| Formula | Functional | Remark | Work of adhesion [J/m2] |
|---|---|---|---|
| two-layer PdNb slab | ML-r²SCAN+rVV10 | this method failed a lab check | 0.413 |
| two-layer CoNiTe4 slab | ML-r²SCAN+rVV10 | this method failed a lab check | 0.713 |
| two-layer GeTe slab | ML-r²SCAN+rVV10 | this method failed a lab check | 0.343 |
| bilayer AcS3 | ML-r²SCAN+rVV10 | this method failed a lab check | 0.304 |